formula & space group & method & remark & highest phonon wavenumber at q = 0 (without LO–TO splitting) [cm⁻¹] \\
\hline
AlGe2LaO9Sr2 & #63 & ML-DFT (r2SCAN) & without LO-TO splitting & 874 \\